# Neural-network predictions for real and hypothetical materials

Within ML-r2SCAN with HSE06's shift, non-crystalline (Bi2O3)0.95(Nb2O5)0.05 (remark: a learned potential made the glass; this method failed a lab check) is found to have a predicted Tauc bandgap Eg of 3.00 eV.

Within ML-r2SCAN with HSE06's shift, non-crystalline (TiO2)0.817(Nb2O5)0.183 (remark: a learned potential made the glass; this method failed a lab check) is found to have a predicted Tauc bandgap Eg of 4.04 eV.

amorphous As39Sb19Se42 was studied in ML-r2SCAN with HSE06's shift (remark: a learned potential made the glass; this method failed a lab check), where its predicted Tauc bandgap Eg equals 1.13 eV.

non-crystalline (Lu2O3)0.681(SiO2)0.319 was studied in ML-r2SCAN with HSE06's shift (remark: a learned potential made the glass; this method failed a lab check), where its predicted Tauc bandgap Eg equals 5.35 eV.

Within ML-r2SCAN with HSE06's shift, non-crystalline (La2O3)0.557(Nb2O5)0.33(TiO2)0.113 (remark: a learned potential made the glass; this method failed a lab check) is found to have a predicted Tauc bandgap Eg of 4.67 eV.

Within ML-r2SCAN with HSE06's shift, non-crystalline Ta37Si23Se40 (at.%) (remark: a learned potential made the glass; this method failed a lab check) is found to have a predicted Tauc bandgap Eg of 2.10 eV.

non-crystalline (ZrO2)0.562(TiO2)0.303(B2O3)0.081(HfO2)0.054 was studied in ML-r2SCAN with HSE06's shift (remark: a learned potential made the glass; this method failed a lab check), where its predicted Tauc bandgap Eg equals 4.36 eV.

Within ML-r2SCAN with HSE06's shift, non-crystalline Hf0.55Lu0.36Si0.09O0.73N0.73 (remark: a learned potential made the glass; this method failed a lab check) is found to have a predicted Tauc bandgap Eg of 3.38 eV.

a-Sn71Si29 (at.%) was studied in ML-r2SCAN with HSE06's shift (remark: a learned potential made the glass; this method failed a lab check), where its predicted Tauc bandgap Eg equals 0.46 eV.

non-crystalline (HfO2)0.52(WO3)0.25(GeO2)0.23 was studied in ML-r2SCAN with HSE06's shift (remark: a learned potential made the glass; this method failed a lab check), where its predicted Tauc bandgap Eg equals 4.30 eV.

non-crystalline (PbO)0.667(Sc2O3)0.333 was studied in ML-r2SCAN with HSE06's shift (remark: a learned potential made the glass; this method failed a lab check), where its predicted Tauc bandgap Eg equals 2.96 eV.

Within ML-r2SCAN with HSE06's shift, non-crystalline Si30Te37Se23S10 (at.%) (remark: a learned potential made the glass; this method failed a lab check) is found to have a predicted Tauc bandgap Eg of 1.46 eV.

non-crystalline HfO2–ZrO2–SiO2 (71 mol% HfO2, 15 mol% ZrO2, 14 mol% SiO2) was studied in ML-r2SCAN with HSE06's shift (remark: a learned potential made the glass; this method failed a lab check), where its predicted Tauc bandgap Eg equals 5.46 eV.

Within ML-r2SCAN with HSE06's shift, non-crystalline (Sc2O3)0.4(Ta2O5)0.31(Ga2O3)0.29 (remark: a learned potential made the glass; this method failed a lab check) is found to have a predicted Tauc bandgap Eg of 4.99 eV.

Within ML-r2SCAN with HSE06's shift, non-crystalline Hf0.62Y0.2Mg0.18O0.79N0.62 (remark: a learned potential made the glass; this method failed a lab check) is found to have a predicted Tauc bandgap Eg of 3.41 eV.

Within ML-r2SCAN with HSE06's shift, amorphous As17In14Ta52Se17 (remark: a learned potential made the glass; this method failed a lab check) is found to have a predicted Tauc bandgap Eg of 2.19 eV.